Surrogate-model predictions

When the Li-on-Al substitution adjacent to Na substituting for Al in wurtzite AlN in P63mc is calculated with ML-predicted HSE06, the binding energy (positive if they attract) (Li_Al(0) + Na_Al(0) → Li_Al–Na_Al(0)) is 1.46 eV.